Machine-learning estimates, not calculations

MAX-phase Ti₂GaN (0001) grown on hexagonal Be (10-10) was studied in ML-predicted r2SCAN+rVV10, where its work of separation (WoS) equals 4.6 J m-2.

Within ML-predicted r2SCAN+rVV10, orthorhombic Y₄C₅ (100) grown on β-W (111) is found to have a work of separation (WoS) of 2.8 J m-2.

Within ML-predicted r2SCAN+rVV10, P63/mmc LaSeF(10-12) on P63/mmc InSe(0001) is found to have a work of separation (WoS) of 0.3 J m-2.

Within ML-predicted r2SCAN+rVV10, I4/mmm TaNi2(110) on P42/mnm RuO2(100) is found to have a work of separation (WoS) of 4 J m-2.

NaCl-type TbTe (100) grown on orthorhombic PdSi (101) was studied in ML-predicted r2SCAN+rVV10, where its work of separation (WoS) equals 1.6 J m-2.

tetragonal TiSb₂ (101) grown on B2 HoRh (100) was studied in ML-predicted r2SCAN+rVV10, where its work of separation (WoS) equals 3.1 J m-2.

Within ML-predicted r2SCAN+rVV10, cubic LuMg (110) grown on α-Al (100) is found to have a work of separation (WoS) of 2.4 J m-2.

rhombohedral SrZrN₂ (10-14) grown on rhombohedral NaRhO₂ (10-14) was studied in ML-predicted r2SCAN+rVV10, where its work of separation (WoS) equals 1.1 J m-2.

orthorhombic Ir₂Si (001) grown on rock-salt LiF (100) was studied in ML-predicted r2SCAN+rVV10 (remark: this method failed a lab check: work of separation), where its work of separation (WoS) equals 0.3 J m-2.

orthorhombic La₂TiO₅ (100) grown on orthorhombic Sb₂S₃ (100) was studied in ML-predicted r2SCAN+rVV10, where its work of separation (WoS) equals 0.9 J m-2.

Within ML-predicted r2SCAN+rVV10, hcp Os (10-11) grown on cubic Laves phase NdPt₂ (110) is found to have a work of separation (WoS) of 4.1 J m-2.

Within ML-predicted r2SCAN+rVV10, cubic CoAl (110) grown on hexagonal Zr₅Al₃C (10-10) is found to have a work of separation (WoS) of 3.7 J m-2.

cubic VH₂ (111) grown on tetragonal RbAgO (101) was studied in ML-predicted r2SCAN+rVV10 (remark: this method failed a lab check: work of separation), where its work of separation (WoS) equals 0.3 J m-2.

Within ML-predicted r2SCAN+rVV10, cubic MgPd (100) grown on orthorhombic CaCl₂ (100) (remark: this method failed a lab check: work of separation) is found to have a work of separation (WoS) of 0.5 J m-2.

Within ML-predicted r2SCAN+rVV10, Pm-3m Sc3InN(110) on Pm-3m NdCd(110) is found to have a work of separation (WoS) of 1.8 J m-2.

trigonal Ni₂In₃ (10-10) grown on orthorhombic GeS (100) was studied in ML-predicted r2SCAN+rVV10 (remark: this method failed a lab check: work of separation), where its work of separation (WoS) equals 1.1 J m-2.

Within ML-predicted r2SCAN+rVV10, cubic LaSn₃ (100) grown on hexagonal TaS₂ (0001) is found to have a work of separation (WoS) of 1.7 J m-2.

cubic TiN (100) grown on orthorhombic Ag₃Sn (100) was studied in ML-predicted r2SCAN+rVV10, where its work of separation (WoS) equals 1.1 J m-2.

Within ML-predicted r2SCAN+rVV10, cubic HfB₁₂ (111) grown on hexagonal Be (0001) is found to have a work of separation (WoS) of 4.2 J m-2.

orthorhombic LaRh (001) grown on α-Ta (110) was studied in ML-predicted r2SCAN+rVV10, where its work of separation (WoS) equals 3.1 J m-2.

tetragonal Mo₅Ge₃ (110) grown on hexagonal NiAs (10-10) was studied in ML-predicted r2SCAN+rVV10, where its work of separation (WoS) equals 2.8 J m-2.

Within ML-predicted r2SCAN+rVV10, the interface between Sc (0001) and B₂O₃ (01−11) (trigonal boria type) (remark: this method failed a lab check: a work of adhesion's change between two substrates) is found to have an interfacial cleavage energy of 1.4 J m-2.

hexagonal Re (0001) grown on cubic SrCl₂ (111) was studied in ML-predicted r2SCAN+rVV10 (remark: this method failed a lab check: work of separation), where its work of separation (WoS) equals 0.6 J m-2.

α-V₃S (101) grown on tetragonal Mo₅Si₃ (110) was studied in ML-predicted r2SCAN+rVV10, where its work of separation (WoS) equals 3.8 J m-2.

tetragonal Mo₅Si₃ (110) grown on tetragonal NbP (001) was studied in ML-predicted r2SCAN+rVV10, where its work of separation (WoS) equals 4.6 J m-2.

Within ML-predicted r2SCAN+rVV10, orthorhombic AlGaN₂ (010) [wurtzite (10-10)] grown on cubic Na₂S (110) is found to have a work of separation (WoS) of 0.9 J m-2.

R-3m PdCoO2(01-12) on P63/mmc Ru(10-11) was studied in ML-predicted r2SCAN+rVV10, where its work of separation (WoS) equals 3.3 J m-2.

Within ML-predicted r2SCAN+rVV10, Cmcm TaB(111) on C2/c Ta2O5(100) (remark: this method failed a lab check: work of separation) is found to have a work of separation (WoS) of 2.1 J m-2.

Within ML-predicted r2SCAN+rVV10, monoclinic Ba₂ZnO₃ (010) grown on orthorhombic BaPdS₂ (110) is found to have a work of separation (WoS) of 0.6 J m-2.

Within ML-predicted r2SCAN+rVV10, tetragonal HfH₂ (101) grown on trigonal SnSe₂ (0001) (remark: this method failed a lab check: work of separation) is found to have a work of separation (WoS) of 1.9 J m-2.

rhombohedral SrCN₂ (01-12) grown on hexagonal AgCoO₂ (10-10) was studied in ML-predicted r2SCAN+rVV10, where its work of separation (WoS) equals 1 J m-2.

cubic HfRu (110) grown on tetragonal WB (112) was studied in ML-predicted r2SCAN+rVV10, where its work of separation (WoS) equals 4.5 J m-2.